Estimated by a model fitted to DFT

surrogate r2SCAN+rVV10 gives the I4₁/amd Sn(101)/Fm3̄m HgPo(100) interface a work of separation per unit area of 0.93 J/m^2.
surrogate r2SCAN+rVV10 gives the P4/mmm NbIr(100)/Ibam SiSe₂(100) interface (remark: this method failed a lab check: work of separation) a work of separation per unit area of 2.08 J/m^2.
surrogate r2SCAN+rVV10 predicts that the F4̄3m AlSb(100)/P4̄m2 InGaSb₂(001) [zincblende (100)] interface has a work of separation per unit area of 2.04 J/m^2.
surrogate r2SCAN+rVV10 predicts that the CaMoO₄(112)/Sc(0001) interface (remark: this method failed a lab check: a work of adhesion's change between two substrates) has an interface separation energy of 2.9 J/m^2.
surrogate r2SCAN+rVV10 predicts that the P6₃/mmc Er(101̄1)/R3̄m PtCoO₂(112̄0) interface has a work of separation per unit area of 4.73 J/m^2.
surrogate r2SCAN+rVV10 predicts that R-3m Y2C(0001) on Pm-3n V3Sb(111) has a work of separation per unit area of 2.42 J/m^2.
surrogate r2SCAN+rVV10 gives Pm-3m VTc(110) on F-43m YNiBi(110) (remark: this method failed a lab check: work of separation) a work of separation per unit area of 2.94 J/m^2.
surrogate r2SCAN+rVV10 gives the P6₃/mmc Hf(101̄0)/Pm3̄m Ni₃Si(100) interface a work of separation per unit area of 5.1 J/m^2.